Estimated by a model fitted to DFT

A vacancy–cobalt defect pair (Va_Hf–Co_i) in monoclinic hafnia in P21/c was studied in ML-predicted HSE, where its binding energy (positive means attraction) for Va_Hf[3-] + Co_i[2+] -> (Va_Hf–Co_i)[-] equals 4.54 eV.